All results below come from a machine-learned surrogate that estimates what the named method would give; none is a calculation or measurement. Some random noise has been added.

At the ML-estimated HSE06 level, the pair binding energy (positive means attraction) for neutral defects for a pair made of interstitial ruthenium and interstitial molybdenum in fluorite CaF$_{2}$ is 0.88 eV.
We consider a pair made of interstitial Fe and a Be atom occupying a Ge lattice site in rutile germania (P42/mnm), for which the ML-estimated HSE06 E_b for neutral pair from neutral constituents (> 0 is attractive) is 5.6 eV.
Checked the ML-estimated HSE06 binding energy (positive if they attract) (between neutral defects) for a nearest-neighbor V_Ga–Li_i pair in zinc-blende gallium antimonide (F-43m) and got 1.7 eV.
In ML-estimated HSE06, the binding energy of the complex (> 0 is attractive) for neutral pair from neutral constituents associated with the cobalt–boron complex (Co_Ga–Bᵢ) in GaN is about 2.93 eV.
The ML-estimated HSE06 functional places the binding energy (positive if they attract) (between neutral defects) for sodium at an interstitial site complexed with hydrogen at an interstitial site in α-quartz GeO2 (P3121, #152) at about 1.0 eV.
Our ML-estimated HSE06 estimate of the binding energy Eb (> 0 is attractive) for neutral defects for a Nb dopant on a Ti site next to Co in an interstitial position in tetragonal SrTiO3 (I4/mcm, No. 140) is 0.6 eV.
Our ML-estimated HSE06 estimate of the association energy (positive if bound) for neutral pair from neutral constituents for a Sr–Cl defect pair (Sr_B–Cl_i) in hexagonal BN is 1.8 eV.
Within ML-estimated HSE06, the pairing energy (isolated defects minus complex) for neutral pair from neutral constituents for a substitutional arsenic impurity at the oxygen site adjacent to a substitutional bismuth impurity at the oxygen site in bixbyite indium oxide comes to 0.75 eV.
We report the ML-estimated HSE06 pairing energy for neutral defects (energy released on pairing) for a P dopant on a S site next to a Sc dopant on a Mo site in 2H-MoS₂ (P6₃/mmc, No. 194) as 0.1 eV.
If you need the pairing energy for neutral defects (positive means attraction) for a nearest-neighbor V_O–Na_i pair in Hf1 O4 Zr1 (Pc, ordered mixed crystal), ML-estimated HSE06 gives about 1.2 eV.
The entry for an Ag dopant on an Al site neighboring a P dopant on an O site (AgAl–PO) in rhombohedral lanthanum aluminium oxide (R-3c) records the ML-estimated HSE06 pairing energy (neutral pair from neutral constituents, positive if bound) as 1.3 eV.
Result for the 1NN complex of one Sb atom in place of a host Mo atom with a single Ti atom replacing Te in ML MoTe$_{2}$, ML-estimated HSE06 level, pairing energy (isolated neutral defects minus neutral pair, positive if bound): 1.3 eV.
